ML-r2SCAN+U predicts that CrSiGeRuO10 (Pmm2, No. 25) has an electron effective mass of 5.7 m_e.
ML-r2SCAN+rVV10 gives amorphous Sn0.62Ga0.16Si0.15Hf0.07O1.92 (remark: a learned potential made the glass) a formation energy of -2.07 eV/atom.
ML-r2SCAN+rVV10 predicts that a CsBr(110) (Pm-3m)/GaBO3(10-11) (R-3c) stack (remark: this method failed a lab check) has a work of separation of 0.55 J/m².
ML-r2SCAN+U and HSE06 predicts that Sr39LaCu15HgO64 (Cm, No. 8) has a static dielectric constant of 14.5.
ML-r2SCAN+rVV10 gives amorphous In48La36Sb16 oxynitride with 16% N (remark: a learned potential made the glass) a Young's modulus of 85 GPa.
ML-HSE06 predicts that KPbInMnO6 (R3, No. 146) has a predicted band gap of 2.58 eV.
ML-r²SCAN predicts that Y2TiN3 (Immm, No. 71) has a formation energy of -1.82 eV/atom.
ML-r2SCAN+U and HSE06 predicts that CaIn2Sb2(PO4)6 (R-3, No. 148) has a static dielectric constant of 7.4.
ML-r²SCAN gives the (110) surface of Sr2MoC2 (P42/mnm) an adsorption energy of O by r2SCAN of -2.48 eV.
ML-r2SCAN with HSE06 band edges gives Ag vacancy in Ag3GaAl2Se6 (C2) (in the growth that favours it most) (remark: further charges may be stable) a formation energy with Fermi level in mid gap of -0.04 eV.
ML-r²SCAN predicts that LaIn2GaN4 (P2_1, No. 4) has a formation energy of -0.53 eV/atom.
ML-r²SCAN predicts that TmAgSe2 (P-42_1m, No. 113) has a shear modulus of 29.4 GPa.